# Machine-learning estimates for real and hypothetical materials (not simulated directly)

- monolayer HfS2 on Ta(100): ML-r2SCAN+rVV10 unrelaxed W_sep 2.90 J m⁻²
- ML ZrSe2 in contact with Pt3Sn(111): ML-r2SCAN+rVV10 unrelaxed W_sep 0.99 J m⁻²
- monolayer MoS2 on Tl(10-10): ML-r2SCAN+rVV10 unrelaxed W_sep 0.45 J m⁻²
- ML PdSe2 in contact with graphite: ML-r2SCAN+rVV10 unrelaxed W_sep 0.33 J m⁻²
- ML arsenene in contact with Au(111): ML-r2SCAN+rVV10 unrelaxed W_sep 0.85 J m⁻²
- ML SnS in contact with graphite: ML-r2SCAN+rVV10 unrelaxed W_sep 0.31 J m⁻²
- ML ZrNCl in contact with Os(10-10): ML-r2SCAN+rVV10 unrelaxed W_sep 0.46 J m⁻²
- ML SnS in contact with Re(0001): ML-r2SCAN+rVV10 unrelaxed W_sep 2.66 J m⁻²
- ML PtTe2 in contact with ZrSiTe: ML-r2SCAN+rVV10 unrelaxed W_sep 0.29 J m⁻²
- ML Sb2Te3 in contact with NiSi2(110): ML-r2SCAN+rVV10 unrelaxed W_sep 0.56 J m⁻²
- monolayer Bi2Te3 on ZrSiS: ML-r2SCAN+rVV10 unrelaxed W_sep 0.31 J m⁻²
- monolayer Sb2Te3 on PdTe2: ML-r2SCAN+rVV10 unrelaxed W_sep 0.32 J m⁻²
- ML WSi2N4 in contact with As(01-12): ML-r2SCAN+rVV10 unrelaxed W_sep 0.33 J m⁻²
- ML SnSe2 in contact with Mg(10-10): ML-r2SCAN+rVV10 unrelaxed W_sep 5.85 J m⁻²
- ML GeSe in contact with AuIn2(111): ML-r2SCAN+rVV10 unrelaxed W_sep 0.65 J m⁻²
- ML GeSe in contact with Au(110): ML-r2SCAN+rVV10 unrelaxed W_sep 1.11 J m⁻²
- ML MoS2 in contact with TiS2: ML-r2SCAN+rVV10 unrelaxed W_sep 0.28 J m⁻²
- monolayer α-In2Se3 (tetrahedral In down) on VN(100): ML-r2SCAN+rVV10 unrelaxed W_sep 0.42 J m⁻²
- monolayer BiOI on Ag(110): ML-r2SCAN+rVV10 unrelaxed W_sep 0.52 J m⁻²
- monolayer WSSe (Se side down) on Ag(110): ML-r2SCAN+rVV10 unrelaxed W_sep 0.67 J m⁻²
- ML PtSe2 in contact with Au(100): ML-r2SCAN+rVV10 unrelaxed W_sep 0.90 J m⁻²
- ML SnS2 in contact with Al(111): ML-r2SCAN+rVV10 unrelaxed W_sep 6.66 J m⁻²
- monolayer SnSe2 on TiTe2: ML-r2SCAN+rVV10 unrelaxed W_sep 0.25 J m⁻²
- ML GeS in contact with Al(110): ML-r2SCAN+rVV10 unrelaxed W_sep 1.12 J m⁻²
- ML SnS in contact with Cu(110): ML-r2SCAN+rVV10 unrelaxed W_sep 1.42 J m⁻²
- ML ZrS2 in contact with TiSe2: ML-r2SCAN+rVV10 unrelaxed W_sep 0.26 J m⁻²
- ML ZrSe2 in contact with Ni(111): ML-r2SCAN+rVV10 unrelaxed W_sep 1.33 J m⁻²
- monolayer PtS2 on Zr(0001): ML-r2SCAN+rVV10 unrelaxed W_sep 5.17 J m⁻²
- monolayer MoS2 on RhTe2: ML-r2SCAN+rVV10 unrelaxed W_sep 0.31 J m⁻²
- ML BiOCl in contact with W(110): ML-r2SCAN+rVV10 unrelaxed W_sep 0.63 J m⁻²
- ML WSSe (S side down) in contact with Zn(0001): ML-r2SCAN+rVV10 unrelaxed W_sep 0.45 J m⁻²
- ML SnSe2 in contact with NiSi2(110): ML-r2SCAN+rVV10 unrelaxed W_sep 0.51 J m⁻²